Machine-learning estimates for possibly hypothetical materials.

With ML-r2SCAN, quasi-harmonic to first order, we obtain for Ca1 Ni3 O4 [P-1, No. 2] a mean linear thermal expansion at 300 K by r2SCAN of 10 10⁻⁶/K. With ML-r2SCAN+rVV10, we obtain for amorphous Si61Sr35N4 oxide (remark: a learned potential made the glass) a Young's modulus of 63 GPa. With ML-r2SCAN+rVV10, we obtain for bilayer MgAs2O4 (remark: this method failed a lab check) a work of separation of 0.31 J/m². With ML-r2SCAN+rVV10, we obtain for amorphous Te38Sb34Ni28 (remark: a learned potential made the glass) a Young's modulus of 33 GPa. Calculations on the (02-21) surface of In2PbBr6 [R3] with ML-r2SCAN+rVV10 yield a surface energy of 0.2 J/m2. With an ML model of a dielectric-dependent hybrid with spin–orbit coupling, we obtain for the NaSbO3–Sr0.5Pb0.5SnO3 heterointerface, strained to KTaO3 (001) (remark: this method failed a lab check) an electron barrier from the first layer into the second of 1.7 eV. Calculations on La14 Mg7 Pd3 Y7 Zr1 [R-3m, No. 166] with ML-PBEsol yield a phonon-limited resistivity at 300 K of 188 μΩ cm. Calculations on Lu5Si3 on β-Ga2O3(100) with ML-r2SCAN with HSE06 band edges (remark: this method failed a lab check) yield an electron barrier of 0.0 eV.